a-Si0.5Ca0.23La0.2Al0.07O1.446N0.126
functional: ML-r²SCAN
remark: a learned potential made the glass
static relative permittivity: 11

a-(HfO2)0.71(Y2O3)0.181(Al2O3)0.11
functional: ML-r²SCAN+rVV10
remark: a learned potential made the glass
energy of formation ΔE_f: -3.7 eV per atom

ordered In0.5Al0.5N [Pna21, no. 33], S-on-N substitution
functional: ML-r²SCAN with HSE06 band edges
remark: further charges may be stable
trap level E_t − E_v (+1/0): 2.7 eV

MgSe/Al0.625Ga0.375As0.3125Sb0.6875 on InP(001)
functional: ML-HSE06 with spin–orbit coupling
remark: this method failed a lab check
barrier height for holes going from the first layer to the second layer: -2.3 eV

CaH2P2O7 [C2/c, no. 15]
functional: ML-r²SCAN
hole effective mass: 10 m_0

amorphous Ge31Se69
functional: ML-r²SCAN+rVV10
remark: a learned potential made the glass
energy of formation ΔE_f: -0.2 eV per atom

a-(Ga2O3)0.74(Sc2O3)0.19(Ta2O5)0.07
functional: ML-r²SCAN
remark: a learned potential made the glass
per-atom formation energy: -2.5 eV per atom

Mn2BeRh3CuGa [Pmn21, no. 31], (010) surface
functional: ML-RPBE
oxygen adsorption energy calculated with the RPBE functional: 0.1 eV

Ti13Ni13Ge3Sb3 [P3m1, no. 156]
functional: ML-r²SCAN
mean linear CTE at 300 K: 10 ppm/K

Mg-Zn-Al compound MgZn2Al2 [P-3m1, no. 164]
functional: ML-r²SCAN+rVV10
shear modulus G: 30 GPa

N22H24Ce2O16 [P-1, no. 2]
functional: ML-r²SCAN+rVV10
hole effective mass: 26 m_0

TiSe2S3 [P321]
functional: ML-r²SCAN+rVV10
mean linear CTE at 300 K: 16 ppm/K

Na2SnSeS2 [Cmc21, no. 36]
functional: ML-HSE06
predicted energy band gap: 2.8 eV

a-Si20C10N23H47 (at.%, density 1.831 g/cm³)
functional: ML-r²SCAN+rVV10
remark: a learned potential made the glass
energy of formation ΔE_f: -0.5 eV per atom

CsRb5F6 (cesium rubidium fluoride) [C2/m, no. 12]
functional: ML-r²SCAN+rVV10
effective mass of electrons: 0.5 m_0

BaGe6 on 6H-SiC(000-1)
functional: ML-r²SCAN with HSE06 band edges
remark: this method failed a lab check
n-type Schottky barrier height: 2.0 eV

Mg-Ta-Pt compound Mg5TaPt9 [Cmmm, no. 65]
functional: ML-r²SCAN
formation energy per atom: -0.8 eV per atom

Ta-Zn-Ir compound TaZn2Ir [P4/nmm, no. 129]
functional: ML-r²SCAN
shear modulus G: 65 GPa

Y6Sn3N2 (yttrium tin nitride) [I4/mmm, no. 139]
functional: ML-r²SCAN
ħω_p: 1.4 eV

Ca-Cr-In-Co compound Ca27Cr4In3Co2 [P4/mmm, no. 123]
functional: ML-r²SCAN
shear modulus G: 16 GPa

In(101) on a KCl(001) substrate
functional: ML-r²SCAN+rVV10
remark: this method failed a lab check
W_sep: 0.3 J m-2

Mg-Ag-Sn compound MgAg3Sn [Cmcm, no. 63]
functional: ML-r²SCAN+rVV10
predicted energy band gap: 0.0 eV

Be6GeO8 [I-4m2, no. 119]
functional: ML-r²SCAN
mean κ_lat at 300 K with no phonon–isotope scattering (r2SCAN phonon BTE): 79 W/(m·K)

Cd2SnSiP4 [I-4, no. 82], Al-on-Sn substitution, at the chemical potential limit most favorable to the defect
functional: ML-r²SCAN with HSE06 band edges
remark: further charges may be stable
midgap formation energy: 0.1 eV